crystal & theory & remark & result \\
\hline
a-(La$_{2}$O$_{3}$)$_{0.32}$(Al$_{2}$O$_{3}$)$_{0.242}$(SiO$_{2}$)$_{0.438}$ & ML-DFT-HSE06 & a learned potential made the glass & estimated band gap E$_{g}$ including band-tail states 5.52 eV \\
amorphous Ga12Si6Se66Te16 & ML-r²SCAN+D3 & a learned potential made the glass & estimated energy gap excluding band tails 1.24 eV \\
a-(SiO$_{2}$)$_{0.742}$(Al$_{2}$O$_{3}$)$_{0.145}$(Ta$_{2}$O$_{5}$)$_{0.113}$ & ML-DFT-r2SCAN & a learned potential made the glass & estimated band gap E$_{g}$ including band-tail states 3.81 eV \\
a-Ge$_{20}$Se$_{65}$S$_{15}$ & ML-r²SCAN+D3 & a learned potential made the glass & estimated energy gap excluding band tails 1.86 eV \\
amorphous Ge25Ga60Te15 & ML-r²SCAN+D3 & a learned potential made the glass & estimated energy gap excluding band tails 1.42 eV \\
a-Ga$_{59}$Ge$_{9}$As$_{12}$Sb$_{20}$ & ML-r²SCAN+D3 & a learned potential made the glass & estimated energy gap excluding band tails 1.43 eV \\
amorphous La50S42Mg8 oxide & ML-DFT-HSE06 & a learned potential made the glass & estimated band gap E$_{g}$ including band-tail states 5.50 eV \\
amorphous Si75Al18La7 oxide & ML-DFT-r2SCAN & a learned potential made the glass & estimated band gap E$_{g}$ including band-tail states 4.46 eV \\
amorphous Ge42Si22As10Te26 & ML-DFT-HSE06 & a learned potential made the glass & estimated energy gap excluding band tails 1.46 eV \\
amorphous Si65Al32Sc3 oxynitride with 27% N & ML-DFT-HSE06 & a learned potential made the glass & estimated band gap E$_{g}$ including band-tail states 4.50 eV \\
amorphous Si51Al26Sr17Mg6 oxynitride with 36% N & ML-DFT-HSE06 & a learned potential made the glass & estimated band gap E$_{g}$ including band-tail states 4.22 eV \\
amorphous Si54Ta38Mg8 oxide & ML-DFT-r2SCAN & a learned potential made the glass & estimated band gap E$_{g}$ including band-tail states 3.86 eV \\
a-(Al$_{2}$O$_{3}$)$_{0.576}$(SiO$_{2}$)$_{0.305}$(Sc$_{2}$O$_{3}$)$_{0.119}$ & ML-DFT-r2SCAN & a learned potential made the glass & estimated band gap E$_{g}$ including band-tail states 4.30 eV \\
a-Ga$_{7}$As$_{57}$Se$_{36}$ & ML-DFT-HSE06 & a learned potential made the glass & estimated energy gap excluding band tails 1.85 eV \\
a-(GeO$_{2}$)$_{0.85}$(SrO)$_{0.15}$ & ML-DFT-HSE06 & a learned potential made the glass & estimated band gap E$_{g}$ including band-tail states 4.51 eV \\
a-Si$_{0.49}$Sr$_{0.43}$Y$_{0.08}$O$_{1.113}$N$_{0.278}$ & ML-DFT-HSE06 & a learned potential made the glass & estimated band gap E$_{g}$ including band-tail states 4.13 eV \\
amorphous Si87Sc13 oxide & ML-DFT-HSE06 & a learned potential made the glass & estimated band gap E$_{g}$ including band-tail states 5.97 eV \\
amorphous Al43La39Si18 oxide & ML-DFT-HSE06 & a learned potential made the glass & estimated band gap E$_{g}$ including band-tail states 5.42 eV \\
a-Si$_{0.73}$Ta$_{0.15}$Y$_{0.12}$O$_{1.296}$N$_{0.479}$ & ML-DFT-r2SCAN & a learned potential made the glass & estimated band gap E$_{g}$ including band-tail states 2.82 eV \\
a-Si$_{0.81}$Sc$_{0.19}$O$_{1.033}$N$_{0.581}$ & ML-DFT-r2SCAN & a learned potential made the glass & estimated band gap E$_{g}$ including band-tail states 3.15 eV \\
a-Ga$_{7}$Ge$_{10}$Sb$_{17}$Se$_{66}$ & ML-DFT-HSE06 & a learned potential made the glass & estimated energy gap excluding band tails 2.05 eV \\
a-Si$_{16}$As$_{21}$Te$_{49}$Se$_{14}$ & ML-DFT-HSE06 & a learned potential made the glass & estimated energy gap excluding band tails 1.68 eV \\
amorphous Sb78Al22 oxide & ML-DFT-r2SCAN & a learned potential made the glass & estimated band gap E$_{g}$ including band-tail states 2.50 eV \\
a-(Al$_{2}$O$_{3}$)$_{0.316}$(SiO$_{2}$)$_{0.539}$(TiO$_{2}$)$_{0.145}$ & ML-DFT-r2SCAN & a learned potential made the glass & estimated band gap E$_{g}$ including band-tail states 3.13 eV \\
a-Ga$_{12}$Si$_{24}$Se$_{64}$ & ML-r²SCAN+D3 & a learned potential made the glass & estimated energy gap excluding band tails 2.13 eV \\
a-Ga$_{29}$Sb$_{5}$Te$_{24}$Se$_{42}$ & ML-r²SCAN+D3 & a learned potential made the glass & estimated energy gap excluding band tails 1.41 eV \\
a-Sr$_{0.52}$Si$_{0.36}$Ta$_{0.12}$O$_{1.159}$N$_{0.254}$ & ML-DFT-HSE06 & a learned potential made the glass & estimated band gap E$_{g}$ including band-tail states 4.16 eV \\
a-Si$_{0.6}$La$_{0.3}$Y$_{0.1}$O$_{1.494}$N$_{0.204}$ & ML-DFT-r2SCAN & a learned potential made the glass & estimated band gap E$_{g}$ including band-tail states 3.81 eV \\
a-Ge$_{24}$Sb$_{17}$S$_{59}$ & ML-r²SCAN+D3 & a learned potential made the glass & estimated energy gap excluding band tails 1.97 eV \\
amorphous Ga51Si6S33Te10 & ML-r²SCAN+D3 & a learned potential made the glass & estimated energy gap excluding band tails 1.82 eV \\
amorphous Sb8Ge18As6Se68 & ML-r²SCAN+D3 & a learned potential made the glass & estimated energy gap excluding band tails 1.72 eV \\
a-Ge$_{15}$As$_{4}$Se$_{27}$S$_{54}$ & ML-DFT-HSE06 & a learned potential made the glass & estimated energy gap excluding band tails 2.81 eV \\